Surrogate-model predictions

| Formula | Theory | Remark | Work of interfacial separation [J/m2] |
|---|---|---|---|
| Pmmn Cu3Al(001) on Pm-3m NbO(100) | ML-predicted r²SCAN+rVV10 | - | 3.23 |
| Nb(110)/Ru(10-10) interface | ML-predicted r²SCAN+rVV10 | - | 5.87 |
| ScGe2(010)/TiSi(001) interface | ML-predicted r²SCAN+rVV10 | - | 2.43 |
| NbPd3(001)/Cr5B3(001) interface | ML-predicted r²SCAN+rVV10 | - | 5.92 |
| Pm-3m SrMg(111) on P63/mmc Ti3Al(20-21) | ML-predicted r²SCAN+rVV10 | - | 2.06 |
| ZrB12(111)/body-centered cubic W(111) interface | ML-predicted r²SCAN+rVV10 | - | 5.57 |
| P6222 NbSi2(10-10) on Cmcm Nb2B3(010) | ML-predicted r²SCAN+rVV10 | - | 4.02 |
| Cmcm YSi(010) on P63/mmc BN(0001) | ML-predicted r²SCAN+rVV10 | this method failed a lab check: work of separation | 0.37 |